# Surrogate-model predictions for possibly hypothetical materials (not simulated directly)

We ran ML-r2SCAN on ScZn3Cr3Cu3Pd2 (#160) and found that its cohesive energy with spin-orbit coupling is 3.47 eV/atom.
We ran ML-r2SCAN on intermetallic Mn3Pd2Sn3 (#131) and found that its cohesive energy with spin-orbit coupling is 3.63 eV/atom.
When BaCrTeO6 (#163) is calculated with ML-r2SCAN, the cohesive energy with spin-orbit coupling is 4.77 eV/atom.
When intermetallic Pt3Zn5 (#65) is calculated with ML-r2SCAN, the cohesive energy with spin-orbit coupling is 3.35 eV/atom.
We ran ML-r2SCAN on Mn5Sb2 (Ibam) and found that its cohesive energy with spin-orbit coupling is 3.12 eV/atom.
We ran ML-r2SCAN on Si6TiGa (#1) and found that its cohesive energy with spin-orbit coupling is 4.46 eV/atom.
We ran ML-r2SCAN on Co4GeMo9PPt3 (C2) and found that its cohesive energy with spin-orbit coupling is 5.30 eV/atom.
We ran ML-r2SCAN on Rh6Ba5Sn (Cmmm) and found that its cohesive energy with spin-orbit coupling is 3.98 eV/atom.